ML estimates.

[ML-r²SCAN] iron-hafnium-carbon glass (80 at.% Fe, 13 at.% Hf and 7 at.% C) (remark: a learned potential made the glass; the modulus is about 15% above a fully relaxed glass's): Young's modulus = 137 GPa
[ML-r2SCAN+rVV10] Mg-Hf-Si-B-O glass (cation ratio Mg:Hf:Si:B = 43:33:14:10) (remark: a learned potential made the glass): Young's modulus = 121 GPa
[ML-r2SCAN+rVV10] strontium-aluminum-carbon glass (34 at.% Sr, 27 at.% Al and 39 at.% C, mass density 3.231 g cm⁻³) (remark: a learned potential made the glass): Young's modulus = 131 GPa
[ML-r2SCAN+rVV10] arsenic-antimony-selenium glass (41 at.% As, 37 at.% Sb and 22 at.% Se) (remark: a learned potential made the glass): Young's modulus = 27.9 GPa
[ML-r2SCAN+rVV10] (In0.62Al0.31Ga0.07)2O3 glass (remark: a learned potential made the glass): Young's modulus = 116 GPa
[ML-r2SCAN+rVV10] amorphous Zr47La35Ba12Ge6 oxide (remark: a learned potential made the glass): Young's modulus = 91 GPa
[ML-r2SCAN+rVV10] amorphous Si33N51H16 at 2.530 g/cm³ (remark: a learned potential made the glass): Young's modulus = 185 GPa
[ML-r²SCAN] niobium-nickel glass (78 at.% Nb and 22 at.% Ni) (remark: a learned potential made the glass; the modulus is about 15% above a fully relaxed glass's): Young's modulus = 113 GPa